Surrogate-model predictions

crystal; space group; system; method; remark; result
wurtzite GaN; P63mc; Y-on-Ga substitution next to substitutional Y on the Ga site; estimated HSE06; -; binding energy (positive if they attract) (Fermi level at the valence band's top) -0.11 eV
4H-SiC; -; O on C's site next to interstitial Ni; estimated HSE06; -; binding energy with the Fermi level at the valence band's top -0.7 eV
cubic BN; -; interstitial Co paired with O occupying one N site at nearest-neighbour distance; surrogate HSE06; -; fixed-charge binding energy (q = 0) 2.22 eV
α-Al2O3; R-3c; complex of Ag on the Al site and La on the Al site; surrogate HSE06; shallow levels aren't counted; E(+2/+1) − E_VBM 0.25 eV
quartz-type GeO2; -; first-neighbour pair formed by substitutional Fe on the Ge site and the Al_Ge substitutional defect; surrogate HSE06; shallow levels aren't counted; transition level above valence band (+2/+1) 0.04 eV
α-quartz SiO2; P3221; S on O's site next to interstitial F; ML-predicted HSE06; -; binding energy (positive if they attract) (S_O(0) + F_i(0) → S_O–F_i(0)) 1.96 eV
monoclinic HfO2; -; complex of a single Al atom replacing Hf and Lu occupying one Hf site at nearest-neighbour separation; ML-HSE06; shallow levels aren't counted; (0/-2) level measured from the valence band maximum 1.43 eV
β-Ga2O3; -; V_Ga defect with the Ga monovacancy as its nearest neighbour; surrogate HSE06; shallow levels aren't counted; 0/-2 charge-state transition energy above the VBM 1.9 eV